Rough figures, taken from calculations and perturbed at random

## 4H-SiC, pair made of a B-for-Si substitution and a Mg-for-Si substitution (B(Si)–Mg(Si))
approximate DFT-HSE06 results
remark: B_Si–Mg_Si can rearrange into a lower defect
binding energy of the complex for B(Si)[−1] + Mg(Si)[−1] -> (B(Si)–Mg(Si))[−2] (energy released on pairing): 0.15 eV

## cubic GaAs, pair made of an In-for-Ga substitution and a Ga monovacancy (In(Ga)–V(Ga))
approximate DFT-HSE06 results
remark: In_Ga–v_Ga can rearrange into a lower defect; v_Ga can rearrange into a lower defect
binding energy of the complex for In(Ga)[0] + V(Ga)[−2] -> (In(Ga)–V(Ga))[−2] (energy released on pairing): 0.2 eV

## monoclinic HfO₂ (P2₁/c, monoclinic), pair made of a Nb-for-Hf substitution and a Zr-for-Hf substitution (Nb(Hf)–Zr(Hf))
approximate DFT-HSE06 results
binding energy of the complex for Nb(Hf)[+1] + Zr(Hf)[0] -> (Nb(Hf)–Zr(Hf))[+1] (energy released on pairing): 0.18 eV

## wurtzite GaN, pair made of a Be-for-Ga substitution and the Li interstitial (Be(Ga)–Liᵢ)
approximate DFT-HSE06 results
binding energy of the complex for Fermi level at the conduction band minimum (energy released on pairing): 0.98 eV

## monoclinic Ga₂O₃, pair made of a S-for-O substitution and the Li interstitial (S(O)–Liᵢ)
approximate DFT-HSE06 results
remark: S_O–Li_i(+5) may not be converged; S_O(+4) may not be converged; the host may rearrange around S_O(+4)
binding energy of the complex for S(O)[+4] + Liᵢ[+1] -> (S(O)–Liᵢ)[+5] (energy released on pairing): -1.23 eV

## diamond cubic Si (Fd3̄m, cubic), pair made of a substitutional Al dopant and the Ni interstitial (Al(Si)–Niᵢ)
approximate DFT-HSE06 results
binding energy of the complex for neutral pair from neutral constituents (energy released on pairing): 0.12 eV

## alpha-Al₂O₃, pair made of a C-for-O substitution and a Hf-for-Al substitution (C(O)–Hf(Al))
approximate DFT-HSE06 results
binding energy of the complex for C(O)[+1] + Hf(Al)[+1] -> (C(O)–Hf(Al))[+2] (energy released on pairing): -0.36 eV

## ordered Hf₀.₅Zr₀.₅O₂ (Pc, monoclinic), pair made of an Al-for-Zr substitution and a C-for-O substitution (Al(Zr)–C(O)), atomically ordered alloy
approximate DFT-HSE06 results
remark: the host may rearrange around Al_Zr–C_O(+5); Al_Zr–C_O(+5) may not be converged; the host may rearrange around C_O(+6); C_O(+6) may not be converged
binding energy of the complex for Al(Zr)[−1] + C(O)[+6] -> (Al(Zr)–C(O))[+5] (energy released on pairing): 2.23 eV